Within ML-HSE06 + SOC, the Cd$_{0.9375}$Hg$_{0.0625}$S/GaSb heterojunction on Zn$_{0.25}$Cd$_{0.75}$Se(001) (remark: this method failed a lab check) is found to have a hole barrier from the first layer into the second of -1.9 eV.

Within ML-r2SCAN+rVV10, a-In-Ti-Si-O (cation ratio In:Ti:Si = 78:13:9) (remark: a learned potential made the glass) is found to have a formation energy of -2.1 eV/atom.

Within ML-DFT-r2SCAN, a Mn$_{3}$Ir/ZrO$_{2}$ stack (remark: a learned potential made the glass; this method failed a lab check) is found to have an effective work function of 4.4 eV.

Within ML-DFT-r2SCAN, YCuSe$_{2}$ [P4/mmm] is found to have an electronic permittivity by r2SCAN of 10.

Zr-Fe-W metallic glass (35 at.% Fe and 13 at.% W, balance Zr) was studied in ML-DFT-r2SCAN (remark: a learned potential made the glass; the modulus is about 15% above a fully relaxed glass's), where its Young's modulus equals 83 GPa.

Within ML-RPBE, Mg$_{12}$Zn$_{7}$Al$_{2}$(001) surface [Cmmm] is found to have an adsorption energy of N by RPBE of -0.4 eV.

Within ML-DFT-r2SCAN, Sn3Os2O10 [Cmmm] is found to have an energy of formation of -1.5 eV per atom.

Within ML-DFT-r2SCAN, SrYMg$_{4}$ [F$\bar{4}$3m] is found to have an energy of formation of -0.1 eV per atom.

the Ga$_{0.25}$In$_{0.75}$As/Ga$_{0.5}$In$_{0.5}$As heterojunction on GaP$_{0.125}$Sb$_{0.875}$(110) was studied in ML-HSE06 + SOC (remark: this method failed a lab check), where its electron barrier from the first layer into the second equals 0.0 eV.

Within ML-DFT-PBEsol, ZrMo2Si2C [P4/mmm] is found to have a bulk modulus of 224 GPa.

ScMg$_{2}$Pt$_{9}$ [P4/mmm] was studied in ML-DFT-HSE06, where its estimated band gap equals 0.0 eV.

a-SiTaAlON (23.3 at.% Si, 9.3 at.% Ta, 3.2 at.% Al, 43 at.% O and 21.2 at.% N) was studied in an ML model of a learned potential, where its density equals 4.1 g/cm³.

Within ML-DFT-r2SCAN, SrAl$_{4}$Pd [Pmma] is found to have an estimated band gap of 0.0 eV.

a-Ti-Ta-O (cation ratio Ti:Ta = 77:23) was studied in ML-r2SCAN+rVV10 (remark: a learned potential made the glass), where its Young's modulus equals 113 GPa.

Within ML-DFT-r2SCAN, CaHf$_{7}$O$_{15}$ [P$\bar{1}$] is found to have an electronic permittivity of 4.3.

a La$_{2}$Ni$_{3}$ contact to H-terminated diamond(100) was studied in ML-DFT-r2SCAN, where its interface energy equals 1.0 J/m².